Approximate values from a learned model for possibly hypothetical materials (not first-principles results):

Task: estimate the ML-r²SCAN+rVV10 result for amorphous Co51B26Si13Nb10 oxide (remark: a learned potential made the glass).
Answer: ΔE_form -2.29 eV atom⁻¹